Approximate values from a learned model for known or invented materials (not first-principles results):

Compound	Space group	Method	Vibrational Helmholtz free energy at 1000 K [meV/atom]
MnSb3(PO4)6	R3	ML-r2SCAN	-142